1. HfErLi5Br6Cl3 (P4_122): ML-r2SCAN electronic part of the relative permittivity (εel) 3.60
2. InZnAgSe3 (Cm), Li dopant on a Zn site: ML-HSE06 (remark: further charges may be stable) (1+/0) level relative to the valence band maximum 0.01 eV
3. crystalline Ti3WN4 on amorphous HfO2 with 4.5 O/nm² between them: ML-r2SCAN (remark: a learned potential made the glass; this method failed a lab check) eWF 4.94 eV
4. BiIn4Sb3 (R3m), (01-12) surface: ML-r2SCAN surface formation energy 0.39 J/m^2
5. TeMoO6 (R3): ML-r2SCAN+U E_form -1.43 eV per atom
6. junction between AlAs0.375P0.625 and In0.1875Al0.5Ga0.3125P, (001) orientation, at the in-plane lattice constant of GaAs0.0625P0.9375: ML-HSE06 + spin-orbit coupling (remark: this method failed a lab check) conduction band offset ΔEc (positive if lower in AlAs0.375P0.625) 0.22 eV
7. amorphous Si64La19Y17 oxide: ML-r2SCAN (remark: a learned potential made the glass) predicted bandgap with tail states 4.58 eV
8. Pt3Ta/a-Al2O3 interface, interfacial oxygen 2 nm⁻²: ML-r2SCAN (remark: a learned potential made the glass) unrelaxed work of separation 2.36 J/m^2
9. Be2PtRu (Fm-3m), (1 1 0) surface: an ML model of the study of adsorption in HSE06 (starting from r2SCAN's structures) hybrid-DFT (HSE06) adsorption energy for *H -0.87 eV
10. Cu2ZnSiTe3S (Cm), Cr on Cu's site, in the growth that favours it most: ML-r2SCAN+rVV10 with HSE06 band edges (remark: further charges may be stable) formation energy (EF = Eg/2) 1.63 eV
11. Cu2CdSnSe3S (Cm), Sb on Sn's site: ML-HSE06 (remark: further charges may be stable) (1+/0) level relative to the valence band maximum 0.63 eV
12. AlCr10Si9N20 (P1), neutral N vacancy, at the N-rich extreme: ML-r2SCAN ΔEf 2.39 eV